compound, symmetry, theory, predicted bandgap energy [eV]
MgTa3Nb6Al10Au3, Cm, ML-DFT (r2SCAN), 0.00
Ta2S9, Pbcn, ML-r²SCAN+rVV10, 1.02
Mg9In16GeSe5O32, P63/mmc, ML-DFT (r2SCAN), 1.09
LiUI4Cl2, C2, ML-r²SCAN+rVV10, 1.02
Ag3TaSe2S2, P1, ML-r²SCAN+rVV10, 1.67
Nb4V2S5, I-43m, ML-DFT (r2SCAN), 0.00
PtAuBi6, R-3, ML-r²SCAN+rVV10, 0.00
Sr16Sc7ZrW8O48, P1, ML-r²SCAN+U, 1.08
Ca2ScNbN4, P2/m, ML-DFT (r2SCAN), 0.32
Cs2SnTe3, Cmce, ML-r²SCAN+rVV10, 1.24
Tl2InTaS5, P4/nmm, ML-DFT (r2SCAN), 0.89
K6MgBr8, Fm-3m, ML-r²SCAN+rVV10, 4.82